According to ML-r2SCAN, ZrBe2Si2 (Cmcm) has a C11 of 253 GPa.
According to ML-r2SCAN, O3MnFe2 (Cmmm) has a degree of spin polarization of the current of -1 %.
At the ML-r2SCAN level, Sr3Y3ScPt (P2221) shows an ε2 at 5 eV excluding the intraband (Drude) term of 3.7.
At the ML-r2SCAN+rVV10 level, In2PdSiS6 (P1) shows an estimated direct gap Eg^dir of 1.3 eV.
According to ML-r2SCAN, Zn3CuLa12 (P4/mmm) has a visible light transmission (VLT) through a 10 nm film of 20 %.
According to ML-r2SCAN, Mo12Ge3Sb (Pmmm) has an E(lowest non-FM order) − E(FM) of -1 meV per magnetic atom.
At the ML-r2SCAN level, ordered Cd0.125Zn0.875Se (F-43m) shows a phonon cut-off frequency ν_max of 240 1/cm.
According to ML-r2SCAN+rVV10, Tm2SnS4 (Fd-3m) has a ρ of 5.4 g/cm³.
According to ML-r2SCAN, AgHfP2Se6 (P-31c) has an Eg (r2SCAN, no SOC) of 1.3 eV.
At the ML-r2SCAN+rVV10 shifted to the HSE06 gap level, Tl2PbCeS4 (P2/m) shows a long-wavelength refractive-index anisotropy of 0.09.
According to ML-r2SCAN, HfZrPdNi (P4mm) has an imaginary part of the relative permittivity at 633 nm of 15.
At the ML-r2SCAN+rVV10 level, HgGa2Se4 (I-4) shows a magnetic moment per atom of 0.00 μB per atom.